Estimates for ideal, clean interfaces

hexagonal NbAu2(11-20) on a MoSi2-type OsAl2(101) substrate | surrogate r2SCAN+rVV10 (remark: this method failed a lab check: work of separation) | work of separation 3.53 J/m²
orthorhombic Nb3B4(101) on a cubic CdTe(110) substrate | surrogate r2SCAN+rVV10 (remark: this method failed a lab check: work of separation) | work of separation 1.64 J/m²